# Learned estimates of DFT results for real and hypothetical materials (not calculations)

With ML-DFT-r2SCAN, we obtain for the (010) surface plane of KTP-type AsO5RbTi a surface energy per unit area of 0.61 J/m².
Calculations on the (30-32) surface plane of AlF6NaSr (P321, no. 150) with ML-DFT-r2SCAN yield a surface energy per unit area of 0.64 J/m².
Calculations on the (010) surface plane of Ge3InN5 (P212121, no. 19) with ML-DFT-r2SCAN yield a surface energy per unit area of 1.66 J/m².
With ML-DFT-r2SCAN, we obtain for a-SiMgOxNy (Si:Mg = 96:4, O:N = 85:15) (remark: a learned potential made the glass) a predicted band gap E_g including band-tail states of 4.05 eV.
Calculations on Al2Co2CuFeHf2 (P-4m2, no. 115) with ML-DFT-r2SCAN yield a predicted E_g of 0.00 eV.
With ML-DFT-r2SCAN, we obtain for Ga2O6SiZn (Cmcm, no. 63) a K_0 of 151 GPa.
Calculations on Sb(0001) on Si-ended Mo3Si(110) (A15 structure) with ML-r2SCAN+rVV10 (remark: this method failed a lab check) yield an interfacial cleavage energy of 1.21 J/m².
Calculations on the (001) surface plane of Ag3BaSr (Cmcm, no. 63) with ML-DFT-r2SCAN yield a surface energy per unit area of 0.59 J/m².
With ML-DFT-HSE06, we obtain for BiBr12Li3Y2 (R-3m, no. 166) a predicted E_g of 4.30 eV.
Calculations on Fm-3m TiN(100)/F-43m TiCoSb(110) with ML-r2SCAN+rVV10 (remark: this method failed a lab check) yield a work of separation (WoS) of 1.74 J/m².
With an ML model of a dielectric-dependent hybrid+SOC, we obtain for the β-AlxIn1−xGaO3 (x = 0.5)/β-(AlxGa1−x)2O3 (x = 0.25) interface, strained to β-Al0.25Ga1.75O3 (−201) (remark: this method failed a lab check) a conduction band offset ΔE_c (positive if lower in the first layer) of 0.29 eV.
With ML-DFT-r2SCAN, we obtain for the (110) surface plane of Al4Bi6Hf5 (I41/amd, no. 141) a surface energy per unit area of 0.65 J/m².
With ML-r2SCAN with HSE06 band edges, we obtain for Ir on Sb's site in BaSb2O6 (P-31m) (in the growth that favours it most) (remark: further charges may be stable) an E_form (E_F at midgap) of 1.80 eV.
Calculations on Sr6Ca5Mg (Immm) with ML-DFT-r2SCAN yield a predicted E_g of 0.00 eV.
Calculations on P212121 BaSiO3(001) on P42/mnm TiO2(110) with ML-r2SCAN+rVV10 with HSE06 band edges yield a valence band offset ΔE_v (positive if lower in the substrate) of -0.68 eV.
Calculations on a LaIr5/In2AsP(110) stack with ML-DFT-r2SCAN yield an interfacial energy σ of -0.63 J/m².
With ML-r2SCAN with HSE06 band edges, we obtain for a Fe2As/AlN(10-10) stack (remark: this method failed a lab check) an n-type Schottky barrier height of 2.71 eV.
With ML-DD-RSH-CAM, we obtain for Mg on Cr's site in MgCr2O4 (Cmcm) (remark: further charges may be stable) an ε(0/-) − E_v of 1.47 eV.
With ML-r2SCAN+rVV10, we obtain for C16H16ClNO3S (P21, no. 4) a m_h of 11.7 m₀.
With ML-r2SCAN+rVV10 with HSE06 band edges, we obtain for the interface between Bi(0001) and Hf-terminated orthorhombic perovskite-structured SrHfO3(101) an n-type Schottky barrier height of 3.20 eV.
With ML-DFT-r2SCAN, we obtain for Ba2GdNbO6 (I4/m) (at 300 K) an isotope-pure lattice thermal conductivity (LTC) of 1.59 W/m·K.
With ML-DFT-r2SCAN, we obtain for Al12Fe9HgIr3 (Pmmm, no. 47) a plasma frequency of 2.44 eV.
With ML-RPBE, we obtain for the (0001) surface of Co2AlAs2 (P-3m1) a ΔE_OH* (RPBE) of 0.64 eV.
With ML-DFT-HSE06, we obtain for LiSb4H18C14N4Cl3 (P-1, no. 2) an electronic dielectric constant of 3.45.